# Neural-network predictions for materials that may not exist (not simulated directly)

With ML-r2SCAN with HSE06's shift, we obtain for non-crystalline Ge₀.₀₆Si₀.₂₄S₀.₇ (remark: a learned potential made the glass; this method failed a lab check) an estimated Tauc gap of 2.80 eV.

With ML-r2SCAN with HSE06's shift, we obtain for non-crystalline Y₀.₆₃Zr₀.₂₆Ta₀.₁₁O₁.₇₄ (remark: a learned potential made the glass; this method failed a lab check) an estimated Tauc gap of 5.13 eV.